ML-r²SCAN+rVV10 predicts that a (100)-oriented Ga4AsP3 surface in No. 215 (from the bulk band edges) has an ionization potential of 5.07 eV.
ML-hybrid DFT (HSE06) predicts that a (011)-oriented Ba2PO3N surface in No. 62 (from the bulk band edges) has an ionization potential of 4.23 eV.
ML-hybrid DFT (HSE06) gives a (001)-oriented BaCu2O2 surface in No. 141 (from the bulk band edges) an ionization potential of 3.99 eV.
ML-hybrid DFT (HSE06) predicts that a (20-3)-oriented MgI2·2H2O surface in No. 12 (from the bulk band edges) has an ionization potential of 6.80 eV.
ML-r²SCAN+rVV10 gives a (10-11)-oriented gadolinium(III) iodide surface in No. 148 (from the bulk band edges) an ionization potential of 6.96 eV.
ML-hybrid DFT (HSE06) predicts that a (100)-oriented Ba2TiWO6 surface in No. 14 (from the bulk band edges) has an ionization potential of 3.35 eV.
ML-hybrid DFT (HSE06) gives the (0001) surface of PdSi64 in R-3m (from the bulk band edges) an ionization potential of 4.92 eV.
ML-hybrid DFT (HSE06) predicts that a (111)-oriented CaCu3O4 surface in No. 65 (from the bulk band edges) has an ionization potential of 5.55 eV.
ML-hybrid DFT (HSE06) predicts that a (2-1-13)-oriented Na2BiNbO6 surface in No. 146 (from the bulk band edges) has an ionization potential of 8.05 eV.
ML-hybrid DFT (HSE06) gives a (20-1)-oriented rhenium tetrafluoride surface in No. 14 (from the bulk band edges) an ionization potential of 9.30 eV.
ML-hybrid DFT (HSE06) gives a (010)-oriented C4H6W2O6 surface in No. 14 (from the bulk band edges) an ionization potential of 5.70 eV.
ML-hybrid DFT (HSE06) predicts that the (01-12) surface of NaYS2 in R-3m (from the bulk band edges) has an ionization potential of 6.19 eV.
ML-hybrid DFT (HSE06) gives a (111)-oriented Sr6BeSi6O18 surface in No. 1 (from the bulk band edges) an ionization potential of 5.04 eV.
ML-hybrid DFT (HSE06) predicts that the (001) surface of BaCr3(P2O7)2 in P21/c (from the bulk band edges) has an ionization potential of 5.83 eV.
ML-r²SCAN+U gives a (001)-oriented Li6Mn4CrF18 surface in No. 1 (from the bulk band edges) an ionization potential of 5.45 eV.
ML-DFT (r2SCAN) gives a (20-1)-oriented Sm2HgO4 surface in No. 12 (from the bulk band edges) (remark: 4f levels left out) an ionization potential of 6.06 eV.